This document contains no calculations or measurements, only machine-learned estimates of what each named method would give. Some random noise has been added.

Within the surrogate HSE06 approximation, the neutral complex binding energy for a pair of adjacent defects in monolayer MoTe2 comprising the Te vacancy and the N_Mo substitutional defect takes the value 2.1 eV.
Result for a pair of adjacent defects in Cu2O (Pn-3m) comprising the H-on-O substitution and the Sb-on-O substitution, surrogate HSE06 level, defect binding energy (pair and separate parts all uncharged, positive means bound): 0.4 eV.
Using surrogate HSE06, we find that the pair binding energy (neutral charge states, negative if unbound) for Al occupying one Hf site next to an interstitial N atom in polar orthorhombic HfO2 is about 1.5 eV.
Turning to a defect pair in anatase TiO2 with the As_O substitutional defect next to the Cl-on-O substitution, the surrogate HSE06 binding energy (energy released when two neutral defects form a neutral pair) amounts to about 2.7 eV.
Within the surrogate HSE06 approximation, the pair dissociation energy (energy needed to split the neutral pair into isolated neutral defects) for an extra vanadium atom between lattice sites with a single Li interstitial as its nearest neighbour in GeO2 (P42/mnm) takes the value 0.68 eV.
In the case of H at a site normally held by C directly beside substitutional Cl on the C site in SiC (P63mc), the defect binding energy (pair and separate parts all uncharged, positive means bound) from surrogate HSE06 is 3.7 eV.
The table lists the surrogate HSE06 pairwise binding energy for Bi on the O sublattice adjacent to Cu occupying one N site in Si2N2O (remark: all defects neutral) as about 1.1 eV.
The short answer is that the surrogate HSE06 pair dissociation energy (energy needed to split the neutral pair into isolated neutral defects) for a pair of adjacent defects in La2O3 comprising a single Te atom replacing O and one Sb atom in place of a host O atom is 0.1 eV.
Method: surrogate HSE06; property: neutral-pair binding energy (positive when the pair is more stable than its separate neutral parts); structure: the first-neighbour pair formed by an interstitial H atom and a single C interstitial in CdTe; value: about 3.5 eV.
The pair binding energy (neutral charge states, negative if unbound) obtained with surrogate HSE06 for the Si_Te substitutional defect as a nearest neighbour of the Ag_i defect in zinc-blende ZnTe is 1.7 eV.
